Q: What does ML-r2SCAN with HSE06's shift give for amorphous Mo49Hf28Nb23 oxide (remark: a learned potential made the glass; this method failed a lab check)?
A: The estimated Eg (Tauc) is 4.06 eV.

Task: estimate the ML-r2SCAN with HSE06's shift result for amorphous indium-selenium (8 at.% In and 92 at.% Se) (remark: a learned potential made the glass; this method failed a lab check).
Answer: estimated Eg (Tauc) 1.32 eV

Q: What does ML-r2SCAN with HSE06's shift give for a-In₁₄.₁P₁₁.₇B₉.₅O₆₄.₇ (remark: a learned potential made the glass; this method failed a lab check)?
A: The estimated Eg (Tauc) is 4.35 eV.

Task: estimate the ML-r2SCAN with HSE06's shift result for amorphous Si85B15 oxynitride with 28% N (remark: a learned potential made the glass; this method failed a lab check).
Answer: estimated Eg (Tauc) 5.53 eV

Task: estimate the ML-r2SCAN with HSE06's shift result for a-Si₁₇.₆Y₉.₄Mg₉Al₆.₉O₃₄.₃N₂₂.₉ (remark: a learned potential made the glass; this method failed a lab check).
Answer: estimated Eg (Tauc) 4.60 eV

Task: estimate the ML-r2SCAN with HSE06's shift result for a-Bi₃₃.₂Al₆.₈O₆₀ (remark: a learned potential made the glass; this method failed a lab check).
Answer: estimated Eg (Tauc) 3.12 eV

Q: What does ML-r2SCAN with HSE06's shift give for a-Y₃₄.₈Al₅.₂O₆₀ (remark: a learned potential made the glass; this method failed a lab check)?
A: The estimated Eg (Tauc) is 5.31 eV.

Task: estimate the ML-r2SCAN with HSE06's shift result for amorphous silicon-tellurium-selenium (63 at.% Si, 5 at.% Te and 32 at.% Se) (remark: a learned potential made the glass; this method failed a lab check).
Answer: estimated Eg (Tauc) 1.54 eV

Task: estimate the ML-r2SCAN with HSE06's shift result for a-Mg₂₄Hf₁₈.₉O₄₈N₉.₁ (remark: a learned potential made the glass; this method failed a lab check).
Answer: estimated Eg (Tauc) 4.25 eV

Task: estimate the ML-r2SCAN with HSE06's shift result for amorphous arsenic-tellurium-selenium-sulfur (50 at.% As, 19 at.% Te, 22 at.% Se and 9 at.% S) (remark: a learned potential made the glass; this method failed a lab check).
Answer: estimated Eg (Tauc) 1.07 eV

Q: What does ML-r2SCAN with HSE06's shift give for a-B₂₀.₄Sc₁₀.₈Zr₇.₃O₆₁.₅ (remark: a learned potential made the glass; this method failed a lab check)?
A: The estimated Eg (Tauc) is 5.67 eV.

Q: What does ML-r2SCAN with HSE06's shift give for amorphous germanium-antimony-selenium (16 at.% Ge, 46 at.% Sb and 38 at.% Se) (remark: a learned potential made the glass; this method failed a lab check)?
A: The estimated Eg (Tauc) is 0.53 eV.

Task: estimate the ML-r2SCAN with HSE06's shift result for a-Si₂₃.₃Al₁₁.₈B₃.₁O₄₇.₆N₁₄.₂ (remark: a learned potential made the glass; this method failed a lab check).
Answer: estimated Eg (Tauc) 5.73 eV

Q: What does ML-r2SCAN with HSE06's shift give for amorphous Al32Hf32Si25Sc11 oxide (remark: a learned potential made the glass; this method failed a lab check)?
A: The estimated Eg (Tauc) is 5.92 eV.

Q: What does ML-r2SCAN with HSE06's shift give for a-Ge₂₅.₁Al₁₀.₃Ti₂.₇O₄₄N₁₈ (remark: a learned potential made the glass; this method failed a lab check)?
A: The estimated Eg (Tauc) is 3.72 eV.

Q: What does ML-r2SCAN with HSE06's shift give for a-Hf₂₁.₉Al₁₀.₂Mg₄.₄O₆₃.₅ (remark: a learned potential made the glass; this method failed a lab check)?
A: The estimated Eg (Tauc) is 5.66 eV.

Task: estimate the ML-r2SCAN with HSE06's shift result for a-Al₁₈.₂Zr₁₄.₉Hf₃.₃O₆₃.₆ (remark: a learned potential made the glass; this method failed a lab check).
Answer: estimated Eg (Tauc) 5.41 eV

Q: What does ML-r2SCAN with HSE06's shift give for amorphous antimony-phosphorus-tellurium-selenium (30 at.% Sb, 13 at.% P, 14 at.% Te and 43 at.% Se) (remark: a learned potential made the glass; this method failed a lab check)?
A: The estimated Eg (Tauc) is 1.11 eV.

Q: What does ML-r2SCAN with HSE06's shift give for a-Ti₂₅.₂Zn₁₀.₃B₇.₃O₂₈.₆N₂₈.₆ (remark: a learned potential made the glass; this method failed a lab check)?
A: The estimated Eg (Tauc) is 2.98 eV.

Task: estimate the ML-r2SCAN with HSE06's shift result for a-Ta₁₄.₄Hf₁₁.₂Al₆.₄O₆₈ (remark: a learned potential made the glass; this method failed a lab check).
Answer: estimated Eg (Tauc) 4.88 eV

Q: What does ML-r2SCAN with HSE06's shift give for amorphous germanium-antimony-tellurium-sulfur (3 at.% Ge, 43 at.% Sb, 39 at.% Te and 15 at.% S) (remark: a learned potential made the glass; this method failed a lab check)?
A: The estimated Eg (Tauc) is 0.71 eV.

Q: What does ML-r2SCAN with HSE06's shift give for amorphous Ba48Sc42B10 oxide (remark: a learned potential made the glass; this method failed a lab check)?
A: The estimated Eg (Tauc) is 4.77 eV.

Task: estimate the ML-r2SCAN with HSE06's shift result for amorphous Si70Ti24Na6 oxide (remark: a learned potential made the glass; this method failed a lab check).
Answer: estimated Eg (Tauc) 4.83 eV

Q: What does ML-r2SCAN with HSE06's shift give for a-Ge₁₂.₅Nb₉Ti₉Al₁.₆O₆₇.₉ (remark: a learned potential made the glass; this method failed a lab check)?
A: The estimated Eg (Tauc) is 4.42 eV.